These calculated values have been blurred a little, so none is exact

crystal, space group, system, functional, remark, result
monoclinic HfO2, -, single O vacancy and N at a site normally held by O on neighbouring sites, approximate HSE06, the host may rearrange around N_O–v_O(+7); N_O–v_O(+7) may not be converged; N_O(+5) may not be converged, fixed-charge binding energy (q = +7) -1.23 eV
h-BN, -, substitutional nitrogen on the boron sublattice paired with silicon at a boron site, approximate HSE06, the host may rearrange around N_B–Si_B(-1), energy released by the reaction N_B(0) + Si_B(-1) → N_B–Si_B(-1) 1.39 eV
wurtzite GaN, -, As on N's site next to Be on Ga's site, approximate HSE06, As_N–Be_Ga can rearrange into a lower defect, pair binding energy (As_N(+1) + Be_Ga(0) + h⁺ → As_N–Be_Ga(+2)) 2.04 eV
α-quartz SiO2, P3221, complex of substitutional Mg on the Si sublattice and a H interstitial, approximate HSE06, Mg_Si–H_i(-3) is lower with its parts further apart; the host may rearrange around Mg_Si–H_i(-3); Mg_Si–H_i(-3) may not be converged, binding energy for Mg_Si(-2) + H_i(-1) → Mg_Si–H_i(-3) -1.01 eV